Surrogate-model predictions for materials that may not exist (not simulated directly).

With ML-r²SCAN, we obtain for N$_5$Sc$_6$ (Cmmm) a predicted electronic band gap of 0.00 eV.
Calculations on a-Zr$_{0.9}$Zn$_{0.1}$O$_{1.9}$ with ML-r2SCAN+rVV10 (remark: a learned potential made the glass) yield a mass density (ρ) of 5.54 g/cm³.
With an ML model of a learned potential, we obtain for amorphous Ti75Y25 oxide a mass density (ρ) of 4.64 g/cm³.
With ML-r2SCAN+rVV10, we obtain for I$_{10}$IrSb$_6$(01$\bar{1}$) surface (P$\bar{1}$) a surface energy σ of 0.15 J/m2.
With ML-HSE06, we obtain for C incorporated on the N sublattice in HgN$_2$O$_2$Si$_2$ (Pbcn) (remark: further charges may be stable) an ε(0/-) − E$_v$ of 1.88 eV.
Calculations on As$_6$Co$_3$K$_6$P$_4$Pt$_2$ (P$\bar{1}$) (300 K) with ML-r2SCAN+rVV10 yield a lattice thermal conductivity without isotope scattering of 1.25 W/m·K.
Calculations on B on Sn's site in Sn2O(CN2) (Pccn) with ML-r2SCAN with HSE06 band edges (remark: further charges may be stable) yield an ε(+/0) − E$_v$ of 1.09 eV.
With ML-r2SCAN with HSE06 band edges, we obtain for TiRh3 on GaAs(001) (remark: this method failed a lab check) an n-SBH of 0.61 eV.
With ML-r2SCAN+rVV10 with HSE06 band edges, we obtain for SrN$_2$O$_6$(100) [Pa$\bar{3}$] on top of Bi$_2$Se$_3$(0001) [R$\bar{3}$m] a valence band offset (film relative to the substrate) of -3.83 eV.
Calculations on Ni migration by the vacancy mechanism in Ni3(PO4)2 (P21/c) (charge: 2, path: the easiest) with ML-r2SCAN+U on a learned potential's paths yield an activation barrier for hopping of 1.53 eV.
With ML-r2SCAN+rVV10, we obtain for monolayer ZrS3 on Au(100) a W$_{ad}$ (unrelaxed) of 0.63 J/m2.
Calculations on Al$_3$Cu$_6$La$_{12}$Y$_2$ (C2/m) with ML-r²SCAN yield a shear modulus G of 17.3 GPa.
With ML-r²SCAN, we obtain for a neutral S monovacancy in Cd$_2$Cu$_2$S$_5$Th (C2/m) (under sulfur-rich conditions) an E$_{form}$ of 2.78 eV.
With ML-r²SCAN, we obtain for GeYb(101) surface (P4/mmm) a WF of 3.61 eV.
With ML-r2SCAN+rVV10, we obtain for RbNaYCl5 (C2/c) a hole mass of 6.9 m_e.
Calculations on double-layer NiI$_2$O$_8$ with ML-r2SCAN+rVV10 (remark: this method failed a lab check) yield a work of separation of 0.502 J/m2.
With ML-r²SCAN, we obtain for MgPd4Zn (C2/m) a B$_0$ of 144 GPa.
With ML-r²SCAN, we obtain for filled skutterudite Os$_4$P$_{12}$Th a m$_e$* of 1.12 m_e.
With ML-r2SCAN+rVV10 with HSE06 band edges, we obtain for NiAl(110) on top of MgTiO$_3$(10$\bar{1}$4) an n-SBH of 1.00 eV.
With ML-r²SCAN, we obtain for largely disordered Co$_3$Os/a-HfO$_2$, with 4.5 O/nm² at the interface (remark: a learned potential made the glass) a W$_{sep}$ (unrelaxed) of 2.32 J/m2.
With ML-r²SCAN, we obtain for the interface between Co and 3C-SiC(001) an areal energy density of the interface of 2.33 J/m2.
With ML-r²SCAN, we obtain for Al$_3$Ni$_2$ZnZr (P2$_1$/m) a predicted electronic band gap of 0.00 eV.
With ML-r²SCAN, we obtain for La7Pt4Au (Cm) an E$_{form}$ of -1.01 eV/atom.
Calculations on a neutral Hf monovacancy in Ca$_7$Ge$_8$Hf$_{14}$Mg$_2$ (P6$_3$/mmc) (under hafnium-rich conditions) with ML-r²SCAN yield an E$_{form}$ of 1.13 eV.